Estimates for ideal, clean interfaces

## tetragonal TaMoN(001) with a tetragonal HfH₂(112) overlayer
ML-r2SCAN+rVV10 results
work of separation: 2.13 J/m²

## Pm-3m ScPt3(111) on P21/c MoO2(010)
ML-r2SCAN+rVV10 results
work of separation: 2.3 J/m²

## orthorhombic Ag₃Sn(100) with a TaN(10-10) [P-6m2] overlayer
ML-r2SCAN+rVV10 results
work of separation: 0.98 J/m²

## cubic Co₂FeSi(111) with a cubic Au(111) overlayer
ML-r2SCAN+rVV10 results
work of separation: 3.29 J/m²

## Im-3m V(100) on Pm-3n V3Sn(111)
ML-r2SCAN+rVV10 results
work of separation: 4.49 J/m²

## tetragonal Nb₃B₂(111) with a tetragonal TaO₂(110) overlayer
ML-r2SCAN+rVV10 results
work of separation: 3.11 J/m²

## P63mc ZnO(11-20) on I4/mmm Cs2HgO2(110)
ML-r2SCAN+rVV10 results
work of separation: 0.7 J/m²

## cubic NbRh₃(100) with a cubic Fe(110) overlayer
ML-r2SCAN+rVV10 results
work of separation: 5.13 J/m²